Properties predicted by machine learning for materials that may not exist:

C2 Ca2 Ga1 N5 (Pm, No. 6), V$_\text{Ca}$; ML-r²SCAN with HSE06 band edges (remark: further charges may be stable); transition level above valence band (+1/0) 0.46 eV
amorphous Ti-doped SiO$_2$ (8 cation % Ti); ML-r²SCAN with HSE06's shift (remark: a learned potential made the glass; this method failed a lab check); predicted Tauc gap 5.29 eV